Surrogate-model predictions

Compound; Symmetry; Case; Theory; Remark; Result
HfZrO4; Pc; Ta on Zr's site next to interstitial O, an ordered alloy; surrogate HSE; shallow levels aren't counted; transition level ε(2-/3-) measured from the VBM 5.11 eV
alpha-quartz silica; P3221; Na substitutional on Si complexed with a native O interstitial; surrogate HSE; shallow levels aren't counted; transition level ε(+/0) measured from the VBM 1.46 eV
monoclinic hafnium oxide; P21/c; In substitutional on Hf complexed with a Te substitutional on O; ML-predicted HSE; shallow levels aren't counted; transition level ε(3+/+) measured from the VBM 1.61 eV
4H-silicon carbide; -; P substitutional on Si complexed with a Ti substitutional on C; ML-estimated HSE; shallow levels aren't counted; transition level ε(+/0) measured from the VBM 2.46 eV
baddeleyite (zirconia); -; Sc substitutional on Zr complexed with a Zr-site vacancy; estimated HSE; shallow levels aren't counted; transition level ε(2-/3-) measured from the VBM 2.16 eV
sapphire (alumina); -; In substitutional on Al complexed with a Ti substitutional on Al; surrogate HSE; shallow levels aren't counted; transition level ε(-/3-) measured from the VBM 7.97 eV
α-quartz germanium dioxide; P3121; Cl substitutional on O complexed with a Li substitutional on Ge; ML-HSE; shallow levels aren't counted; transition level ε(-/2-) measured from the VBM 2.99 eV
silicon; -; Fe interstitial defect complexed with a H interstitial defect; estimated HSE; shallow levels aren't counted; transition level ε(+/0) measured from the VBM 0.05 eV
germanium; -; substitutional Mo dopant complexed with a Cl interstitial defect; ML-HSE; shallow levels aren't counted; transition level ε(+/0) measured from the VBM 0.63 eV
hexagonal boron nitride; -; As substitutional on B complexed with an O interstitial defect; ML-predicted HSE; shallow levels aren't counted; transition level ε(2+/+) measured from the VBM 0.35 eV
A-lanthanum oxide; -; Cu interstitial defect complexed with a Li interstitial defect; surrogate HSE; shallow levels aren't counted; transition level ε(2+/0) measured from the VBM 4.35 eV
HfSiO4; I41/amd; Cd on Hf's site next to K on Hf's site; ML-HSE; shallow levels aren't counted; transition level ε(2-/3-) measured from the VBM 1.67 eV
wurtzite AlN; P63mc; As on N's site next to Fe on Al's site; ML-predicted HSE; shallow levels aren't counted; transition level ε(+/0) measured from the VBM 1.86 eV
ZrSiO4; I41/amd; B on Zr's site next to Ca on Si's site; ML-HSE; shallow levels aren't counted; transition level ε(2-/3-) measured from the VBM 2.73 eV
monoclinic gallium oxide; -; Sr substitutional on Ga complexed with a native O interstitial; ML-predicted HSE; shallow levels aren't counted; transition level ε(-/3-) measured from the VBM 3.49 eV
IGZO; P2/m; Si substitutional on Ga complexed with a native O interstitial, chemically ordered alloy; ML-estimated HSE; shallow levels aren't counted; transition level ε(2+/+) measured from the VBM 0.08 eV
zinc-blende GaP; F-43m; Be on Ga's site next to Re on Ga's site; ML-HSE; shallow levels aren't counted; transition level ε(0/-) measured from the VBM 1.31 eV